Formula; Symmetry; Theory; Inverse volume compressibility [GPa]
PbSb2F12; P-4m2; ML-r²SCAN+rVV10; 28
NiOsSb4; C2/m; ML-DFT (r2SCAN); 111